Estimates for ideal, clean interfaces

{"compound": "Pn-3m SiC2N4(100) on I4/mmm Rb2HgO2(001)", "method": "estimated r2SCAN+rVV10", "interface separation energy [J m-2]": 0.41}
{"compound": "α-V3S(110) on top of monoclinic La2SiO5(010)", "method": "estimated r2SCAN+rVV10", "remark": "this method failed a lab check: work of separation", "interface separation energy [J m-2]": 1.46}
{"compound": "orthorhombic Ir2Si(001) on top of full-Heusler Co2FeAl(111)", "method": "estimated r2SCAN+rVV10", "interface separation energy [J m-2]": 4.18}
{"compound": "rhombohedral PtTe(0001) on top of orthorhombic Cu3Ge(100)", "method": "estimated r2SCAN+rVV10", "interface separation energy [J m-2]": 1.08}